Estimates, from a fitted model

Columns: ML-estimated hardness [GPa]; ML-estimated thermal conductivity κ [W/(m K)]; ML-estimated volume per atom [Å³]; ML-estimated Debye θ [kelvins]
ScRh3B0.2C0.8 | 5.6 3.58 13.2 392
GePd5 | 3.79 24.6 14.7 270
Tl2Ca3Te6 | 1.32 0.83 33 146
Sn0.94Sb0.06 (space group R-3m) | 1.03 21.1 28 184
TiTaCeC4Sn | 10.4 12.2 14.3 375
Ni3Gd2B6 | 13.4 23.2 11.0 519
As2S2Ge2O3 | 2.27 2.71 19.8 243
Ba0.8Sr1.2H3NO6 | 1.14 1.15 12.1 302
Pd5IrLi2B | 4.26 32.8 13.3 254
IN | 0.82 2.59 28 120
Zn0.6Co1.4Pt (space group P31m) | 3.38 36.2 13.1 313
Li3IO5 | 3.19 2.80 10.3 478
LiAl0.99Ga0.01Ge | 5.9 7.8 17.8 485
Nb2Ni3O8 | 8.8 3.34 10.7 504
RbInMo2S8 | 1.58 1.46 27 181
LaSiRh3 | 4.73 20.1 16.8 286
NbGd3O7 (space group Fm-3m) | 8.0 0.98 13.6 420
Cr2GeO | 5.1 6.6 12.4 425
Ga3Y5Ce | 3.26 1.53 27 243
HfAl0.93P2.07 | 7.3 19.7 17.9 404
Cd0.8Sr0.2Se2H0.24 | 1.67 0.62 25 177
V5AlGe2 | 9.0 5.3 14.1 485
Ga5Yb3 | 3.24 11.8 21 248
Ti0.16Ta0.84C | 28.7 39.8 10.8 630
Ga4RuTe3 | 2.73 2.54 24 230
Y2MgS4 | 3.24 3.39 24 311
Pt2.66Ir1.34 | 1.19 75 14.6 300
Ni2Sn | 3.99 29.7 13.5 309
Y6SO12 | 8.0 3.46 13.4 492
Al5Y3S12 | 4.41 2.65 21 404
Ni4CrEr | 4.84 15.8 13.5 362
Ce0.49La0.51CrGe3 | 5.1 2.05 19.0 263